Estimated by a model fitted to DFT

ZnS (F-43m), Hf migration by the vacancy mechanism, zinc-blende, on Zn's site, paired with a vacancy of Zn, charge -2; surrogate hybrid DFT (HSE06); migration barrier 1.67 eV
Ga2O3 (C2/m), B migration by the interstitial mechanism, β-phase, charge +1; estimated DFT (r2SCAN); migration barrier 1.28 eV
WS2 (P63/mmc), Ta migration by the interstitial mechanism, bulk 2H, charge +1; estimated DFT (r2SCAN); migration barrier 1.38 eV
4H-SiC (P63mc, hexagonal), migration of the I interstitial, charge state +1; ML-estimated DFT (r2SCAN); migration barrier 1.83 eV
diamond-cubic C (Fd-3m, cubic), migration of the Si interstitial, charge state +4; estimated hybrid DFT (HSE06); migration barrier 2.78 eV
garnet Al5Y3O12 (Ia-3d, cubic), migration of the N interstitial, charge state -3; ML-estimated DFT (r2SCAN); migration barrier 1.45 eV
ordered ferroelectric ZrHfO4 (Pc, monoclinic), migration of the Cu interstitial, charge state +1; estimated hybrid DFT (HSE06); migration barrier 1.06 eV
rock-salt TiC (Fm-3m, cubic), diffusion of Ti-site Pt via Ti vacancies; ML-estimated DFT (r2SCAN); migration barrier 5.05 eV
Al2O3 (R-3c), Fe migration by the interstitial mechanism, corundum, charge +4; ML-DFT (r2SCAN); migration barrier 4.27 eV
monoclinic HfO2 (P21/c, monoclinic), migration of the N interstitial, charge state +3; ML-DFT (r2SCAN); migration barrier 1.91 eV
SnO2 (P42/mnm), Ge migration by the interstitial mechanism, rutile, charge +4; ML-predicted hybrid DFT (HSE06); migration barrier 0.7 eV
diamond-cubic Si (Fd-3m, cubic), migration of the Hf interstitial, charge state +4; ML-predicted DFT (r2SCAN); migration barrier 1.65 eV
tetragonal ZrO2 (P42/nmc, tetragonal), diffusion of Zr-site Mn via Zr vacancies, charge state -1; ML-DFT (r2SCAN); migration barrier 3.26 eV
wurtzite BeO (P63mc, hexagonal), migration of the Ti interstitial, charge state 0; surrogate DFT (r2SCAN); migration barrier 1.23 eV
zinc-blende GaSb (F-43m, cubic), diffusion of Ga-site Na via Ga vacancies, charge state +1; surrogate hybrid DFT (HSE06); migration barrier 1.69 eV
tetragonal SnO (P4/nmm, tetragonal), migration of the In interstitial, charge state +3; ML-DFT (r2SCAN); migration barrier 0.75 eV